Surrogate-model predictions

We ran estimated HSE06 on interstitial Be next to interstitial N in monoclinic HfO2 (remark: shallow levels aren't counted) and found that its thermodynamic charge transition level (+3/+1) from the valence band is 1.8 eV.
We ran estimated HSE06 on substitutional Mn on the Al sublattice next to a missing N atom in wurtzite AlN (remark: shallow levels aren't counted) and found that its ε(0/-1) − E_V is 4.34 eV.
When interstitial Cu next to interstitial F in 4H-SiC is calculated with estimated HSE06 (remark: shallow levels aren't counted), the transition level above valence band (+2/0) is 0.52 eV.
We ran ML-estimated HSE06 on a C atom occupying a Zr site paired with Ca substituting for Zr in monoclinic ZrO2 (remark: shallow levels aren't counted) and found that its ε(0/-2) above the valence band maximum is 1.62 eV.
We ran estimated HSE06 on the nearest-neighbour pair of O on the Ga sublattice and Y on the Ga sublattice in monoclinic Ga2O3 (remark: shallow levels aren't counted) and found that its energy of the -1/-2 transition above the valence band top is 3.84 eV.
When the Y_Si-Zr_Si pair in α-quartz SiO2 is calculated with ML-estimated HSE06 (remark: shallow levels aren't counted), the ε(+1/0) referenced to the valence band edge is 1.18 eV.
We ran surrogate HSE06 on the first-neighbour pair formed by the Sr-on-La substitution and Sc occupying one La site in A-type La2O3 (remark: shallow levels aren't counted) and found that its transition level for -1/-2 relative to the VBM is 5.11 eV.
We ran ML-estimated HSE06 on a nearest-neighbor pair of Pd in place of one Si atom and a Pd atom occupying a Si site in diamond cubic Si (Fd-3m) (remark: shallow levels aren't counted) and found that its transition level above valence band (-1/-2) is 1.06 eV.
When substitutional aluminum on the gallium sublattice paired with a silicon atom occupying an arsenic site in zinc-blende GaAs is calculated with ML-HSE06 (remark: shallow levels aren't counted), the thermodynamic 0/-1 level above the valence band is 0.01 eV.
We ran estimated HSE06 on a single Ga atom replacing C next to Be occupying one C site in C (Fd-3m) (remark: shallow levels aren't counted) and found that its transition level for +1/0 relative to the VBM is 0.38 eV.
We ran surrogate HSE06 on the P_W substitutional defect in the first coordination shell of the Mg-on-W substitution in bulk 2H-WSe2 (remark: shallow levels aren't counted) and found that its thermodynamic charge transition level (0/-1) from the valence band is 0.26 eV.
We ran ML-estimated HSE06 on the 1NN complex of a single Ga interstitial with Hf occupying one Ga site in α-GaN (remark: shallow levels aren't counted) and found that its energy of the +4/+2 transition above the valence band top is 1.52 eV.